Estimates, from a fitted model

ML-estimated thermal conductivity κ [W/(m K)]
CaSe0.95Te0.05 = 6.2
AlY3Se3F6 = 2.1
SrGeS3 = 1.2
NiTiP = 8
IrHf6Sm6S23 = 1.2
ZnCa2P2 = 3.1
Ce3VCl0.819Br0.091O0.08 = 0.9
F-43m Zn0.64Mn0.36Te = 3.2
F-43m SnFeMo = 9
GaLiSi3S8 = 1.7
Ag9CsTe5 = 0.19
Cmc21 BaSrCdAs2 = 1.1
P-421m SrSe3 = 1.2
R-3m YLiSe2 = 2.6
SnAg2CaSe4 = 0.46
CoSn3P4 = 5.2
Zr0.71Hf0.29C0.87 = 31
Er2Ti1.9V0.1O7 = 1.9
Ni3Hf3P4 = 6.2
Ga5TlMg4S12 = 1.7
VLa3O6 = 2.7
YCsS2 = 2.3
BeAl1.982Ru0.018O4 = 29
Li0.7Ag0.3GaTe2 = 1.4
F-43m NiS0.99O0.01 = 15
P21/c Rb2Cu3H8Se4O16 = 1.5
KSi2 = 4.4
P4/nmm CdBiPbS3F = 0.69
Tl3AsNi2S5 = 0.73
ScI3 (scandium(III) iodide) = 1.2
MnTbSb = 2.9
Co2Au = 52